melt-quenched amorphous Co₀.₆₇Fe₀.₂Si₀.₁₃; ML-r²SCAN (remark: a learned potential made the glass); gravimetric density: 8.06 g/cm^3
glassy Y₀.₈₂Zr₀.₁₈O₁.₅₉; ML-r²SCAN+rVV10 (remark: a learned potential made the glass); gravimetric density: 5.18 g/cm^3
amorphous Si50Al42Zn8 oxide; ML-r²SCAN+rVV10 (remark: a learned potential made the glass); gravimetric density: 2.71 g/cm^3
melt-quenched amorphous Co₀.₉₃Bi₀.₀₇; ML-r²SCAN (remark: a learned potential made the glass); gravimetric density: 9.29 g/cm^3
glassy Si₀.₆₂Bi₀.₂₈Hf₀.₁O₁.₈₆; ML-r²SCAN+rVV10 (remark: a learned potential made the glass); gravimetric density: 4.84 g/cm^3
glassy Hf₀.₈Sc₀.₂O₁.₉; ML-r²SCAN+rVV10 (remark: a learned potential made the glass); gravimetric density: 8.55 g/cm^3
glassy Ga₀.₆₄Al₀.₂Zn₀.₁Sn₀.₀₆O₁.₄₈; ML-r²SCAN+rVV10 (remark: a learned potential made the glass); gravimetric density: 4.99 g/cm^3
amorphous Si54Co35Al11 oxide; ML-r²SCAN+rVV10 (remark: a learned potential made the glass); gravimetric density: 2.99 g/cm^3
glassy ZnGaInOx (Zn:Ga:In = 60:21:19); ML-r²SCAN+rVV10 (remark: a learned potential made the glass); gravimetric density: 5.77 g/cm^3
amorphous As20Ge25Se55; ML-r²SCAN+rVV10 (remark: a learned potential made the glass); gravimetric density: 4.37 g/cm^3
glassy Sr₀.₇₉W₀.₂₁O₁.₄₂; ML-r²SCAN+rVV10 (remark: a learned potential made the glass); gravimetric density: 5.11 g/cm^3
glassy Ge₀.₅₃Hf₀.₄₂Si₀.₀₅Ox; ML-r²SCAN+rVV10 (remark: a learned potential made the glass); gravimetric density: 6.03 g/cm^3
melt-quenched amorphous In₀.₇₄Sb₀.₂₂Ge₀.₀₄; ML-r²SCAN+rVV10 (remark: a learned potential made the glass); gravimetric density: 6.52 g/cm^3
glassy Sn₀.₄Zn₀.₃₂Ga₀.₂₈O₁.₅₄; ML-r²SCAN+rVV10 (remark: a learned potential made the glass); gravimetric density: 6.03 g/cm^3
melt-quenched amorphous Fe₀.₆₅W₀.₂₉B₀.₀₆; ML-r²SCAN (remark: a learned potential made the glass); gravimetric density: 11.84 g/cm^3
glassy InSnGaOx (In:Sn:Ga = 69:22:9); ML-r²SCAN+rVV10 (remark: a learned potential made the glass); gravimetric density: 6.71 g/cm^3